Formula; Symmetry; Functional; Result
triclinic Hf₂MoO₁₂P₂; P1; ML-r2SCAN; electron mass parallel to the c-axis 5.5 m0
Na2HgI4; I-4; ML-GW (G0W0@r2SCAN); estimated Eg^dir 3.89 eV